YRh/AlGaN2(000-1)
functional: ML-DFT (r2SCAN)
interfacial energy per unit area (γ_int): 1.0 J m⁻²

Ti2N/GaSb(001)
functional: ML-DFT (r2SCAN)
interfacial energy per unit area (γ_int): 1.1 J m⁻²

YAs on AlN(10-10)
functional: ML-DFT (r2SCAN)
interfacial energy per unit area (γ_int): 2.2 J m⁻²

BePd/AlGaN2(0001)
functional: ML-DFT (r2SCAN)
interfacial energy per unit area (γ_int): 0.7 J m⁻²

Ni2In3/β-Ga2O3(-201)
functional: ML-DFT (r2SCAN)
interfacial energy per unit area (γ_int): 1.2 J m⁻²

TaB on InAs(001)
functional: ML-DFT (r2SCAN)
interfacial energy per unit area (γ_int): 1.9 J m⁻²

Ni3B/BeTe(001)
functional: ML-DFT (r2SCAN)
interfacial energy per unit area (γ_int): 1.4 J m⁻²

Ti2AlN/ZnO(0001)
functional: ML-DFT (r2SCAN)
interfacial energy per unit area (γ_int): -4.7 J m⁻²

TiRh3 on BP(001)
functional: ML-DFT (r2SCAN)
interfacial energy per unit area (γ_int): 0.9 J m⁻²

ZrGe/InGaAs2(110)
functional: ML-DFT (r2SCAN)
interfacial energy per unit area (γ_int): 0.5 J m⁻²

WB on c-BN(110)
functional: ML-DFT (r2SCAN)
interfacial energy per unit area (γ_int): 4.4 J m⁻²

YGe/BAs(001)
functional: ML-DFT (r2SCAN)
interfacial energy per unit area (γ_int): 0.0 J m⁻²

HfSi2/β-Ga2O3(010)
functional: ML-DFT (r2SCAN)
interfacial energy per unit area (γ_int): -0.5 J m⁻²

HfRh3/GaN(10-10)
functional: ML-DFT (r2SCAN)
interfacial energy per unit area (γ_int): 1.5 J m⁻²

ScNi/AlP(001)
functional: ML-DFT (r2SCAN)
interfacial energy per unit area (γ_int): -0.4 J m⁻²

Sr5Si3/c-BN(001)
functional: ML-DFT (r2SCAN)
interfacial energy per unit area (γ_int): 3.5 J m⁻²

ZrB12 on InP(110)
functional: ML-DFT (r2SCAN)
interfacial energy per unit area (γ_int): 1.5 J m⁻²

LaSi2/BeTe(110)
functional: ML-DFT (r2SCAN)
interfacial energy per unit area (γ_int): -0.4 J m⁻²

TiS/diamond(111)
functional: ML-DFT (r2SCAN)
interfacial energy per unit area (γ_int): 3.2 J m⁻²

TiCo3 on O-terminated diamond(001)
functional: ML-DFT (r2SCAN)
interfacial energy per unit area (γ_int): -3.1 J m⁻²

ZrH/H-terminated diamond(001)
functional: ML-DFT (r2SCAN)
interfacial energy per unit area (γ_int): 1.7 J m⁻²

Mo2C on ZnO(0001)
functional: ML-DFT (r2SCAN)
interfacial energy per unit area (γ_int): 0.3 J m⁻²

TiZn3 on AlGaN2(10-10)
functional: ML-DFT (r2SCAN)
interfacial energy per unit area (γ_int): 0.5 J m⁻²

CoSn2/InGaP2(001)
functional: ML-DFT (r2SCAN)
interfacial energy per unit area (γ_int): 0.6 J m⁻²

Sc3Si5/AlN(000-1)
functional: ML-DFT (r2SCAN)
interfacial energy per unit area (γ_int): 1.4 J m⁻²

PdGe on InP(001)
functional: ML-DFT (r2SCAN)
interfacial energy per unit area (γ_int): 0.7 J m⁻²

ScIn3/c-BN(001)
functional: ML-DFT (r2SCAN)
interfacial energy per unit area (γ_int): 3.2 J m⁻²

NiAs/CdSe(000-1)
functional: ML-DFT (r2SCAN)
interfacial energy per unit area (γ_int): 0.8 J m⁻²

Tl/ZnS(001)
functional: ML-DFT (r2SCAN)
interfacial energy per unit area (γ_int): 0.4 J m⁻²

PtSi on diamond(110)
functional: ML-DFT (r2SCAN)
interfacial energy per unit area (γ_int): 3.9 J m⁻²

Mo5Si3/AlGaAs2(001)
functional: ML-DFT (r2SCAN)
interfacial energy per unit area (γ_int): 1.6 J m⁻²

LuB2/InAlAs2(001)
functional: ML-DFT (r2SCAN)
interfacial energy per unit area (γ_int): 0.8 J m⁻²